Machine-learning estimates, not calculations

| Formula | Symmetry | Case | Functional | Remark | Result |
|---|---|---|---|---|---|
| zinc blende silicon carbide | - | V_Si–Sr_Si | ML-estimated HSE06 | shallow levels aren't counted | transition level above valence band (+1/0) 0.43 eV |
| rutile GeO2 | P42/mnm | Ca on Ge's site next to N on O's site | ML-estimated HSE06 | shallow levels aren't counted | transition level above valence band (+3/+2) 0.92 eV |
| germanium (Ge) | Fd-3m, No. 227 | vacancy-mediated vanadium diffusion on the Ge sublattice, diamond-cubic, q=-1 | estimated r²SCAN | - | migration barrier 1.34 eV |
| diamond (carbon) | - | Zr_C–Ba_C | surrogate HSE06 | - | binding energy (positive if they attract) (Fermi level at mid-gap) 4.12 eV |
| zinc-blende ZnSe | F-43m | Re on Zn's site next to a vacancy of Se | ML-estimated HSE06 | - | binding energy (positive if they attract) (between neutral defects) 0.95 eV |
| m-hafnium oxide | - | Re_Hf–Li_Hf | surrogate HSE06 | shallow levels aren't counted | transition level above valence band (+2/0) 0.97 eV |
| cubic yttrium oxide | Ia-3, No. 206 | Cl_i–Al_Y | surrogate HSE06 | - | binding energy (positive if they attract) (Al_Y(0) + Cl_i(+1) → Al_Y–Cl_i(+1)) 0.94 eV |
| monoclinic ZrO2 | P21/c | Al on Zr's site next to interstitial Be | estimated HSE06 | - | binding energy (positive if they attract) (Al_Zr(-1) + Be_i(+2) → Al_Zr–Be_i(+1)) 1.36 eV |
| θ-Al2O3 | C2/m | Sn on Al's site next to interstitial F | ML-predicted HSE06 | - | binding energy (positive if they attract) (Sn_Al(-1) + F_i(-1) → Sn_Al–F_i(-2)) 0.07 eV |
| sinoite (disilicon dinitride oxide) | - | Ti_Si–Si_N | ML-estimated HSE06 | - | binding energy (positive if they attract) (Si_N(+2) + Ti_Si(0) → Si_N–Ti_Si(+2)) 1.41 eV |
| α-quartz SiO2 | P3221 | interstitial Fe next to interstitial Na | surrogate HSE06 | - | binding energy (positive if they attract) (Fermi level at mid-gap) -0.28 eV |
| cubic gallium arsenide | - | Li_i–Y_Ga | estimated HSE06 | - | binding energy (positive if they attract) (Y_Ga(0) + Li_i(+1) → Y_Ga–Li_i(+1)) 0.1 eV |
| ordered In0.5Ga0.5As | P-4m2, No. 115 | interstitial Se diffusion, ordered zinc-blende, q=+2 | estimated r²SCAN | - | migration barrier 0.99 eV |
| rhombohedral lanthanum aluminate | R-3c, No. 167 | Si_Al–S_O | ML-estimated HSE06 | - | binding energy (positive if they attract) (Fermi level at mid-gap) 0.17 eV |
| diamond cubic silicon | Fd-3m, No. 227 | H_i–P_Si | ML-estimated HSE06 | shallow levels aren't counted | transition level above valence band (+2/0) 0.08 eV |
| β-gallium oxide | C2/m, No. 12 | W_Ga–Li_Ga | ML-predicted HSE06 | - | binding energy (positive if they attract) (between neutral defects) 4.88 eV |